ML estimates for possibly hypothetical materials (not first-principles results).

ML-r²SCAN+rVV10 with HSE06 band edges run on monolayer ZrS₃ on a Mo(111) electrode (remark: this method failed a lab check) finished: electron barrier = 0.03 eV
ML-DFT (r2SCAN) run on BeAl₂GeAs₄ (space group I-4, tetragonal), temperature: 300 finished: mean lattice thermal conductivity with one isotope of each element at 300 K by the Boltzmann equation in r2SCAN = 57 W/(m K)
ML-r²SCAN+rVV10 with HSE06 band edges run on monolayer antimonene on a NbN(100) electrode (remark: this method failed a lab check) finished: electron barrier = 0.53 eV
ML-r²SCAN+U run on Nb₂Ca₃O₈ (space group C2, monoclinic), neutral missing O atom (VO), O-rich finished: formation energy = 6.01 eV